Machine-learning estimates for known or invented materials (not simulated directly):

Within ML-DFT-r2SCAN, monoclinic CaGa2O4 [P2_1/m] is found to have a hole mass of 2.22 m_e. non-crystalline Al0.57Si0.43O1.33N0.25 was studied in ML-r2SCAN+rVV10 (remark: a learned potential made the glass), where its density equals 2.85 g/cm³. Within ML-r2SCAN with HSE06 band edges, a Zr2Si/CdSe(000-1) Schottky contact (remark: this method failed a lab check) is found to have an electron barrier of 0.05 eV. a Pd/AlAs(001) Schottky contact was studied in ML-DFT-r2SCAN, where its interface energy equals -1.54 J/m². Within ML-r2SCAN, quasi-harmonic to first order, tetragonal SrPt2GaAl [I-4m2] is found to have a mean linear thermal expansion at 300 K by r2SCAN of 12.5 10⁻⁶/K. a (3 3 1)-oriented cubic ZrB12 surface [Fm-3m] was studied in ML-DFT-r2SCAN, where its surface energy equals 2.80 J/m². Within ML-r2SCAN+rVV10 with HSE06 band edges, monolayer HfSe2 on a PtTe2 electrode (remark: this method failed a lab check) is found to have an electron barrier of 0.22 eV. a (1 1 0)-oriented Ni2SiO4 spinel surface was studied in ML-r2SCAN+rVV10, where its surface energy equals 2.24 J/m². Within ML-DFT-r2SCAN, tetragonal La2RuIr3Si4 [P-4m2] is found to have a shear modulus of 82 GPa. Within ML-DFT-r2SCAN, cubic PtGeSi [F-43m] is found to have a bulk modulus of 144 GPa. Within ML-r2SCAN+U and HSE06, monoclinic Mg(VO)2(ScO4)2 [C2/m] is found to have a static dielectric constant of 12.0. Within ML-HSE06+SOC, In0.625Ga0.375As/Zn0.4375Cd0.1875Mg0.375S0.375Se0.625 on InP(001) (remark: this method failed a lab check) is found to have an electron barrier from the first layer into the second of 0.73 eV. A neutral vacancy on the O sublattice in triclinic CsTaO3 [P-1] (O-rich) was studied in ML-DFT-r2SCAN, where its formation energy equals 5.95 eV. 3C-Ag(110) on a monoclinic Li3TaO4(001) substrate, lattice match 2 was studied in ML-r2SCAN+rVV10 (remark: this method failed a lab check), where its work of separation equals 0.71 J/m². Within ML-DFT-HSE06, orthorhombic LiAl2TaW2N6 [Cmcm] is found to have a formation energy of -1.05 eV per atom. Within ML-DFT-r2SCAN, tetragonal TaNbAl3ZnAu [I-4m2] is found to have a plasma frequency of 2.90 eV. Within ML-r2SCAN+rVV10 with HSE06 band edges, PbWO4(101) (scheelite type) with an Ir(001) overlayer is found to have an electron barrier of 2.37 eV. Within ML-DFT-r2SCAN, a (1 1 0)-oriented tetragonal CoCu3Pt4 surface [P4/mmm] is found to have a work function of 5.13 eV. non-crystalline (SiO2)0.63(Y2O3)0.212(Al2O3)0.082(La2O3)0.075 was studied in ML-r2SCAN+rVV10 (remark: a learned potential made the glass), where its Young's modulus equals 90 GPa. Within ML-DFT-r2SCAN, a neutral vacancy on the Au sublattice in orthorhombic KAuS [Cmcm] (Au-rich) is found to have a formation energy of 1.36 eV. Within ML-r2SCAN+U, monoclinic NaGeWO5 [C2/c] is found to have a mean electron effective mass of 1.61 electron masses. Within ML-DD-RSH-CAM, a vacancy on the Si sublattice in tetragonal ordered CaMgGe0.5Si0.5 [P4mm] (remark: further charges may be stable) is found to have a transition level above valence band (+1/0) of 0.40 eV. Within ML-r2SCAN+rVV10, a (11-20)-oriented rhombohedral MgHfO3 surface [R3c] is found to have an ionization potential of 6.79 eV. CoVF8 [C2/m] was studied in ML-r2SCAN+U+rVV10, where its estimated band gap equals 2.11 eV. rhombohedral SrZr7C5N3 [R-3m] was studied in ML-DFT-r2SCAN, where its shear modulus equals 157 GPa. a (0 1 0)-oriented monoclinic Te3O3 surface [Cm] was studied in ML-r2SCAN+rVV10, where its surface energy equals 0.35 J/m². Within ML-DFT-r2SCAN, non-crystalline Si0.84La0.16O1.19N0.49 (remark: a learned potential made the glass) is found to have a formation energy of -2.43 eV/atom. R-3m CaCN2(01-12) on P-4m2 AlInAs2(100) [zincblende (110)] was studied in ML-r2SCAN+rVV10 (remark: this method failed a lab check), where its work of separation equals 0.82 J/m². the a-SiO2/a-HfO2 interface with Po–Y oxide interlayer (cation ratio 50:50) was studied in ML-DFT-r2SCAN (remark: a learned potential made the glass; this method failed a lab check; the HfO2 is largely crystalline), where its threshold shift equals -0.736 V. Within an ML model of a dielectric-dependent hybrid+SOC, Ba0.5Pb0.5SnO3/SrZr0.5Sn0.5O3 on CaZrO3(001) (remark: this method failed a lab check) is found to have an electron barrier from the first layer into the second of 3.03 eV. Within ML-r2SCAN+rVV10, ZnO(11−20) (wurtzite type) with a Pd(111) overlayer (remark: this method failed a lab check) is found to have a work of separation of 1.55 J/m². a-Co65Ni17Y14Si4 (at.%) was studied in ML-DFT-r2SCAN (remark: a learned potential made the glass; the modulus is about 15% above a fully relaxed glass's), where its Young's modulus equals 113 GPa.